At the ML-HSE06+SOC level, the MgSe–In0.3125Al0.1875Ga0.5As heterointerface on InP(001) (remark: this method failed a lab check) shows a valence band offset ΔEv (positive if lower in the second layer) of -1.8 eV.
According to ML-HSE06+SOC, the InP–InxGa1−xAs (x = 0.875) heterointerface on GaAs0.6875P0.3125(001) (remark: this method failed a lab check) has a valence band offset ΔEv (positive if lower in the second layer) of -0.6 eV.
According to ML-HSE06+SOC, the Al0.0625Ga0.9375As0.1875Sb0.8125–AlAs heterointerface on GaAs0.5P0.5(110) (remark: this method failed a lab check) has a valence band offset ΔEv (positive if lower in the second layer) of 1.6 eV.
According to ML-HSE06+SOC, GaAs0.5Sb0.5/Cd0.8125Mg0.1875Se on AlP0.3125Sb0.6875(001) (remark: this method failed a lab check) has a valence band offset ΔEv (positive if lower in the second layer) of 1.3 eV.
At the ML-HSE06+SOC level, the Si1−xGex (x = 0.25)–Si1−xGex (x = 0.125) heterointerface on InP(001) (remark: this method failed a lab check) shows a valence band offset ΔEv (positive if lower in the second layer) of 0.1 eV.
According to ML-HSE06+SOC, the InP–ZnxMg1−xSe (x = 0.3125) heterointerface on InP(001) (remark: this method failed a lab check) has a valence band offset ΔEv (positive if lower in the second layer) of 1.0 eV.
At the ML-HSE06+SOC level, Si0.09375Ge0.90625/Zn0.625Cd0.375S0.375Se0.625 on GaAs(001) (remark: this method failed a lab check) shows a valence band offset ΔEv (positive if lower in the second layer) of 1.5 eV.
According to ML-HSE06+SOC, In0.75Al0.25As/In0.125Al0.125Ga0.75P on InP(001) (remark: this method failed a lab check) has a valence band offset ΔEv (positive if lower in the second layer) of 0.1 eV.
According to ML-HSE06+SOC, the GaAs1−xSbx (x = 0.8125)–In0.5625Al0.4375As0.75P0.25 heterointerface on AlAs(110) (remark: this method failed a lab check) has a valence band offset ΔEv (positive if lower in the second layer) of 1.1 eV.
At the ML-HSE06+SOC level, the ZnxCd1−xSe (x = 0.875)–ZnxMg1−xSe (x = 0.5625) heterointerface on Ge(110) (remark: this method failed a lab check) shows a valence band offset ΔEv (positive if lower in the second layer) of 0.4 eV.
At the ML-HSE06+SOC level, the Al0.375Ga0.625As0.625P0.375–GaP1−xSbx (x = 0.25) heterointerface on GaAs(001) (remark: this method failed a lab check) shows a valence band offset ΔEv (positive if lower in the second layer) of -0.4 eV.
At the ML-HSE06+SOC level, the InxGa1−xP (x = 0.6875)–ZnSe heterointerface on AlAs0.625P0.375(001) (remark: this method failed a lab check) shows a valence band offset ΔEv (positive if lower in the second layer) of 0.5 eV.
At the ML-HSE06+SOC level, ZnTe/In0.1875Al0.375Ga0.4375As on GaAs(001) (remark: this method failed a lab check) shows a valence band offset ΔEv (positive if lower in the second layer) of 0.5 eV.
At the ML-HSE06+SOC level, the Cd0.9375Mg0.0625S0.5Te0.5–AlSb heterointerface on GaSb(001) (remark: this method failed a lab check) shows a valence band offset ΔEv (positive if lower in the second layer) of -0.8 eV.
At the ML-HSE06+SOC level, the InxGa1−xAs (x = 0.125)–InxAl1−xAs (x = 0.3125) heterointerface on InP(001) (remark: this method failed a lab check) shows a valence band offset ΔEv (positive if lower in the second layer) of 0.4 eV.
At the ML-HSE06+SOC level, the AlxGa1−xP (x = 0.875)–AlxGa1−xP (x = 0.1875) heterointerface on In0.5Al0.5As0.375P0.625(001) (remark: this method failed a lab check) shows a valence band offset ΔEv (positive if lower in the second layer) of -0.4 eV.